ML estimates for possibly hypothetical materials (not calculations)

According to ML-r2SCAN, a pair of S_Zn and Zn_S antisite defects in ZnAlBS₄ (space group I4̄) (charge: 0) has an E_f (close antisite pair) of 5.17 eV. According to ML-r²SCAN+U, Sr₃Mn₂O₆ (space group R3̄c) has a mh* of 5.0 m_e.